Surrogate-model predictions

Formula	Space group	Case	Method	Remark	Result
4H-SiC	P63mc	Pd on C's site next to interstitial O	ML-predicted HSE06	shallow levels aren't counted	transition level above valence band (-1/-2) 2.78 eV
bixbyite Y2O3	-	La in place of one Y atom beside As at an O site	estimated HSE06	shallow levels aren't counted	transition level above valence band (+2/+1) 2.04 eV
Si-I	-	C on Si's site next to Pd on Si's site	ML-predicted HSE06	shallow levels aren't counted	transition level above valence band (0/-1) 0.95 eV
low quartz (SiO2)	-	As at a Si site paired with an I atom occupying an O site	surrogate HSE06	shallow levels aren't counted	ε(0/-1) − E_V 7.17 eV
monoclinic ZrO2	P21/c	substitutional Nb on the Zr site and one Ta atom in place of a host Zr atom side by side	ML-predicted HSE06	shallow levels aren't counted	location of ε(0/-1) above the valence band edge 4.74 eV
BN	F-43m	Ga_B-V_N pair	estimated HSE06	shallow levels aren't counted	position of the +2/+1 level above the VBM 0.42 eV
HfZrO4	Pc	S_O substitutional defect next to W at a site normally held by Zr, an ordered alloy	ML-predicted HSE06	shallow levels aren't counted	position of the 0/-1 level above the VBM 4.59 eV
wurtzite AlN	-	As_N-Zn_Al pair	surrogate HSE06	shallow levels aren't counted	transition level above valence band (0/-1) 2.29 eV
zinc-blende InP	-	Sb substituting for In beside P replacing an In atom	surrogate HSE06	shallow levels aren't counted	ε(+2/+1) above the valence band maximum 0.94 eV
hexagonal La2O3	P-3m1	Be_La substitution paired with Hf replacing a La atom	surrogate HSE06	shallow levels aren't counted	0/-2 ionization level above the VBM 4.89 eV
zinc-blende CdTe	F-43m	nearest-neighbor pair of interstitial O and Si replacing a Te atom	ML-predicted HSE06	shallow levels aren't counted	ε(+2/+1) − E_V 0.04 eV
MgO	Fm-3m	vacancy on the Mg sublattice as a nearest neighbour of interstitial F	surrogate HSE06	shallow levels aren't counted	0/-1 ionization level above the VBM 1 eV
molybdenite (MoS2)	P63/mmc	Fe replacing a Mo atom next to a vacant Mo site	ML-predicted HSE06	shallow levels aren't counted	transition level above valence band (-2/-3) 1.42 eV
hafnon, HfSiO4	-	Mn on Hf's site next to Re on Hf's site	estimated HSE06	shallow levels aren't counted	location of ε(-3/-4) above the valence band edge 6.72 eV
β-Si3N4	P63/m	substitutional Nb on the Si site and Mg occupying one Si site side by side	ML-HSE06	shallow levels aren't counted	thermodynamic +1/0 level above the valence band 0.36 eV
SiGe, ordered as zinc blende (the real alloy is random)	-	one Fe atom in an interstitial position directly beside one Cu atom in an interstitial position	ML-HSE06	shallow levels aren't counted	(+1/0) level measured from the valence band maximum 0.91 eV
α-Al2O3	-	Sc_Al substitution beside a Mg_Al substitution	ML-predicted HSE06	shallow levels aren't counted	transition level above valence band (0/-1) 0.89 eV
bixbyite In2O3	Ia-3	F_O-Cr_i pair	ML-HSE06	shallow levels aren't counted	transition level above valence band (+3/+2) 1.78 eV
germanium	-	1NN complex of an extra Be atom between lattice sites with Sn substituting for Ge	ML-estimated HSE06	shallow levels aren't counted	transition level above valence band (+2/0) 0.33 eV
HfO2	Pca21	Mo_Hf-Y_Hf pair	ML-predicted HSE06	shallow levels aren't counted	-5/-7 level relative to the VBM 6.03 eV
rutile TiO2	-	Sr_Ti substitution beside Re on the Ti site	ML-HSE06	shallow levels aren't counted	thermodynamic charge transition level (-1/-2) from the valence band 2.98 eV
wurtzite GaN	-	Cl_i interstitial beside an Y atom occupying a Ga site	estimated HSE06	shallow levels aren't counted	ε(+1/0) above the valence band maximum 2.3 eV
rutile GeO2	-	V_Ge defect paired with one Sr atom in place of a host Ge atom at nearest-neighbour distance	ML-predicted HSE06	shallow levels aren't counted	ε(-5/-6) − E_V 3.07 eV
C	Fd-3m	nearest-neighbor pair of Ti replacing a C atom and Ga in place of one C atom	estimated HSE06	shallow levels aren't counted	thermodynamic 0/-1 level above the valence band 3.8 eV
monoclinic Ga2O3	-	first-neighbour pair formed by P on the O sublattice and the Ga_i defect	ML-predicted HSE06	shallow levels aren't counted	+2/0 level relative to the VBM 4.03 eV
zinc-blende GaAs	-	Sr on Ga's site next to interstitial N	surrogate HSE06	shallow levels aren't counted	-1/-2 ionization level above the VBM 1.12 eV
crystalline InGaZnO4, with Ga and Zn ordered in rows	-	Y atom occupying a Zn site beside Li at a Zn site	ML-predicted HSE06	shallow levels aren't counted	ε(+1/0) − E_V 0.27 eV
fluorite CaF2	-	complex of a Ta_Ca substitution and interstitial fluorine	ML-HSE06	shallow levels aren't counted	+1/0 thermodynamic level (from VBM) 5.62 eV
zircon-type ZrSiO4	-	Ag substituting for Zr with Li substituting for Zr as its nearest neighbour	ML-HSE06	shallow levels aren't counted	-4/-5 level, VBM-referenced 2.63 eV
tetragonal SrTiO3	-	complex of B substituting for Sr and Y substituting for Ti	surrogate HSE06	shallow levels aren't counted	ε(+1/0) referenced to the valence band edge 0.45 eV
CuAu-type InGaAs2	-	Na_Ga-P_As complex, an ordered alloy	estimated HSE06	shallow levels aren't counted	transition level for 0/-1 relative to the VBM 0.17 eV